Estimates, from a fitted model

ML-estimated atomic volume [Å³/atom]
NdNb0.05Ta0.95O4 is 13.2
NaRbSe is 31
CrN2F is 10.8
Fe0.21Bi1.79O4 is 14.2
MnH7C3BrO7 (space group P2_12_12_1) is 11.3
CaBAsO5 is 11.4
Al2Li2SiSe6 is 23
Re2P4O13 is 13.7